Calculated results with some random noise added

diamond, one O atom in place of a host C atom and a vacant C site on neighbouring sites by approximate HSE06 → binding energy of the 0 complex 5.18 eV
4H-SiC, nearest-neighbor pair of an O atom at an interstitial site and a B atom occupying a C site by approximate HSE06 → equilibrium binding energy at the conduction band's bottom -0.47 eV
rhombohedral perovskite LaAlO3, Hf on Al's site next to Sr on La's site by approximate HSE06 → binding energy evaluated at the valence band's top 0.01 eV
HfZrO4 (Pc), 1NN complex of substitutional Sr on the Hf site with N substituting for O, an ordered alloy by approximate HSE06 → pair binding energy (N_O(+2) + Sr_Hf(-2) → N_O–Sr_Hf(0)) 1.42 eV